ML estimates for materials that may not exist

With ML-r²SCAN+rVV10 with HSE06 band edges, we obtain for RbN3(112) grown on Sr3SiO5(101) an Ec(RbN3) - Ec(Sr3SiO5) of -0.60 eV.
Calculations on CsCl(110) grown on InP(100), fit 2 with ML-r²SCAN+rVV10 with HSE06 band edges yield an Ec(CsCl) - Ec(InP) of 2.25 eV.
With ML-r²SCAN+rVV10 with HSE06 band edges, we obtain for SrTiN2(001) grown on Ba2TiSi2O8(100) an Ec(SrTiN2) - Ec(Ba2TiSi2O8) of -0.30 eV.
Calculations on SnO2(100) grown on BeO(10-10) with ML-r²SCAN+rVV10 with HSE06 band edges yield an Ec(SnO2) - Ec(BeO) of -5.64 eV.
With ML-r²SCAN+rVV10 with HSE06 band edges, we obtain for I-42d ZnGeAs2(101) on P21/c As2Se3(010) an Ec(ZnGeAs2) - Ec(As2Se3) of -0.21 eV.
With ML-r²SCAN+rVV10 with HSE06 band edges, we obtain for SiC(110) [F-43m] grown on rhombohedral InSe(0001) an Ec(SiC) - Ec(InSe) of 0.52 eV.
With ML-r²SCAN+rVV10 with HSE06 band edges, we obtain for BaSiO3(001) grown on SrMg2As2(10-11) an Ec(BaSiO3) - Ec(SrMg2As2) of 0.89 eV.
With ML-r²SCAN+rVV10 with HSE06 band edges, we obtain for Fm-3m AgBr(100) on Pnma YScO3(001) an Ec(AgBr) - Ec(YScO3) of -3.69 eV.